Y3AgSn3 (space group C2/m, monoclinic), neutral Sn vacancy, Sn-rich regime by ML-r2SCAN meta-GGA => E_f 1.90 eV
P6/mmm NdGa2(0001) on I4/mmm Ca4Sb2O(001) by ML-r²SCAN+rVV10 (remark: this method failed a lab check) => W_sep 1.22 J m-2
RhIrSb2S2 (space group P21, monoclinic) by ML-r2SCAN meta-GGA => ε∞ (r2SCAN) 16.6
amorphous S0.69As0.25Sb0.06 by ML-HSE06 hybrid DFT (remark: a learned potential made the glass) => predicted Eg excluding tail states 2.55 eV
BaCo(SeO3)2 (space group Pnma, orthorhombic) by ML-r²SCAN+U, with HSE06's ε∞ => static k value 9.4
LaGaSi6P8(10-11) surface (space group R3, rhombohedral), from the bulk band edges by ML-HSE06 hybrid DFT => VBM depth below vacuum 5.32 eV
In0.875Al0.0625Ga0.0625P–In0.375Al0.3125Ga0.3125Sb heterointerface, pseudomorphic on In0.25Al0.75Sb(001) by ML-HSE06+SOC (remark: this method failed a lab check) => ΔEv (In0.875Al0.0625Ga0.0625P relative to In0.375Al0.3125Ga0.3125Sb) -0.55 eV
BaNd2S4 (space group Pnma, orthorhombic), P on the S site by an ML model of the study of a defect (r²SCAN+rVV10, against HSE06's band edges) (remark: further charges may be stable) => E_f(defect) at EF = (EV + EC)/2 for the most favorable chemical potentials 1.37 eV
Ca3CoNb2O9 (space group P21/c, monoclinic) by ML-r²SCAN+U and HSE06 => electronic contribution to the dielectric constant 4.43
amorphous Ta0.39Hf0.27Al0.22Zr0.12Ox by ML-r2SCAN meta-GGA (remark: a learned potential made the glass) => total dielectric constant (electronic + ionic) 16.8
Be2CdTe3 (space group Cc), Te vacancy, in the growth that favours it most by ML-r²SCAN+rVV10 with HSE06 band edges (remark: further charges may be stable) => defect formation energy at mid-gap 2.13 eV
ZnCdSiSnP4 (space group P42/mmc), interstitial P by ML-HSE06 hybrid DFT (remark: further charges may be stable) => (0/+) thermodynamic transition level above the valence band edge 0.79 eV